In place of calculations or measurements, all entries below give a machine-learned model's estimate of what the named method would yield. Some random noise has been added.

Turning to Nb(110) in contact with LaOCl(001) (matlockite structure) across an interface containing 5.9 atoms/nm² of O (remark: not checked against measurements), the ML-r2SCAN interfacial work of separation amounts to 0.82 J/m2.
The value we adopt for the ML-r2SCAN relaxed separation work (lower of the values for leaving the impurity on the film or on the substrate) of Au(001) in contact with YF3(111) (β-YF3 structure) across an interface containing 0.60 ML of P (remark: not checked against measurements) is 0.3 J/m².
In this work, the relaxed separation work (lower of the values for leaving the impurity on the film or on the substrate) for In(101)/rutile-type MgF2(110) with a sheet density of 1.0e15 F atoms per cm² between film and substrate (remark: not checked against measurements) at the ML-r2SCAN level is 0.60 J/m².
Turning to a layer of Pd(111) on a substrate of ZrO2(111) (baddeleyite structure) with 1.2e15 C atoms per square centimetre sandwiched between them (remark: not checked against measurements), the ML-r2SCAN work of separation amounts to about 0.2 J/m².
We consider the Ag(111)/HfO2(101) (tetragonal zirconia structure) junction incorporating Cl impurities at 8.9e14 cm⁻² (remark: this method failed a lab check: a work of adhesion's change between two substrates), for which the ML-r2SCAN+rVV10 relaxed adhesion energy (work per area to split the interface, minimized over which surface keeps the impurity) is 0.44 J/m².
The ML-r2SCAN prediction for the relaxed work of separation of Re(0001) bonded to molybdenum disilicide-type MoSi2(001) with 10.5 atoms of C per square nanometre in between (remark: not checked against measurements) is 2.49 J/m2.
